FrSbO(OH)4 (P-1) was studied in ML-r2SCAN, where its direction-averaged phonon thermal conductivity of the isotopically pure crystal at 300 K from the Boltzmann transport equation with r2SCAN equals 1.4 W/(m K).

Within ML-r2SCAN, triclinic Ca$_4$V$_2$TePtO$_{14}$ (P-1) (300 K) is found to have a k$_L$ (no isotope scattering) of 2.8 W/(m K).